# Machine-learning estimates for known or invented materials

| crystal | theory | remark | work of separation [J/m²] |
|---|---|---|---|
| P-3m1 La2O2S(0001) on Cmce Ba5Sb4(100) | ML-r²SCAN+rVV10 | this method failed a lab check | 0.6 |